# Surrogate-model predictions for real and hypothetical materials (not simulated directly)

Calculations on monoclinic BaGe₆S₁₃ (C2/m) with ML-r2SCANh yield a high-frequency dielectric constant ε∞ of 5.01.

Calculations on triclinic Nd₆Al₃Co₃Sb₂O₂₁ (P1̄) with ML-DFT (r2SCAN) yield a high-frequency dielectric constant ε∞ of 4.72.

Calculations on monoclinic Na₂SnH₂O₈ (C2/m) with ML-hybrid DFT (HSE06) yield a high-frequency dielectric constant ε∞ of 2.37.

With ML-hybrid DFT (HSE06), we obtain for tetragonal ThCdCuO₄ (P4₂/nnm) a high-frequency dielectric constant ε∞ of 4.63.

Calculations on NaZnP (P4/nmm) with ML-r2SCAN+rVV10 and HSE06 yield a high-frequency dielectric constant ε∞ of 7.65.

Calculations on triclinic BaLu₂(P₂O₇)₂ (P1̄) with ML-hybrid DFT (HSE06) yield a high-frequency dielectric constant ε∞ of 2.64.

With ML-hybrid DFT (HSE06), we obtain for orthorhombic BaSnS₃ (Pnma) a high-frequency dielectric constant ε∞ of 6.46.

With ML-DFT (r2SCAN), we obtain for cubic Ga₈Sb₇P (F4̄3m) an ion-clamped dielectric constant (r²SCAN) of 14.8.

Calculations on rhombohedral sodium iodate (R3) with ML-hybrid DFT (HSE06) yield a high-frequency dielectric constant ε∞ of 3.13.

Calculations on orthorhombic ScGaAs₂ (Pmc2₁) with ML-DFT (r2SCAN) yield a high-frequency dielectric constant ε∞ of 10.6.

With ML-DFT (r2SCAN), we obtain for orthorhombic CaSc₂Se₂S₂ (Pnma) an ion-clamped dielectric constant (r²SCAN) of 7.12.

With ML-DFT (r2SCAN), we obtain for SrTi2SnO6 (Amm2) an ion-clamped dielectric constant (r²SCAN) of 5.12.